PtF₂ (Pbca) by ML-r2SCAN and HSE06 → clamped-ion dielectric permittivity ε(∞) 3.73
PbFe3Ti4O12 (Im-3) by ML-HSE06 → clamped-ion dielectric permittivity ε(∞) 6.47